# Machine-learning estimates (not calculations)

According to ML-DFT-r2SCAN, NbRuZn<sub>2</sub> (Pmmn) has a reflectance (λ = 550 nm) of 56.9 %.

At the ML-DFT-r2SCAN level, Ir<sub>2</sub>NiSi<sub>3</sub> (P-62m) shows a shear-wave speed c<sub>s</sub> of 3.01 km/s.

At the ML-DFT-r2SCAN level, Mg<sub>2</sub>Hg (Pnma) shows a shear-wave speed c<sub>s</sub> of 1.73 km/s.

At the ML-r²SCAN+rVV10 level, Sc<sub>5</sub>Se<sub>4</sub>S (I4/m) shows a density of states at the Fermi level of 0.512 per eV per atom.

According to ML-DFT-r2SCAN, Zn<sub>3</sub>Si<sub>8</sub>GeSb<sub>16</sub>AuS<sub>3</sub> (I4/m) has an atomic volume of 27.6 Å³/atom.

According to ML-DFT-r2SCAN, YLaAg<sub>2</sub>Ge<sub>2</sub> (P-3m1) has a density ρ of 7.21 g cm⁻³.

At the ML-r²SCAN and r²SCAN+rVV10 level, K<sub>3</sub>AuSe<sub>13</sub> (P2/c) shows a highest infrared-active longitudinal optical mode frequency of 273 cm⁻¹.

According to ML-r²SCAN with HSE06 band edges, the Sb<sub>Ge</sub> defect in PtIn<sub>6</sub>Ge<sub>2</sub>O<sub>9</sub> (Fm-3m) (at the chemical potential limit most favorable to the defect) (remark: further charges may be stable) has a formation energy E<sub>f</sub> of the defect with charge +1 for a Fermi level at the top of the valence band of 1.21 eV.